Lu2Mg17 [R-3m, no. 166] / ML-DFT-r2SCAN / bulk modulus (K): 43 GPa